Surrogate-model predictions

At the estimated DFT-HSE06 level, P on C's site next to interstitial Ni in 4H-SiC in P63mc (remark: shallow levels aren't counted) shows a charge-state transition level (+2/+1) referenced to the VBM of 0.53 eV.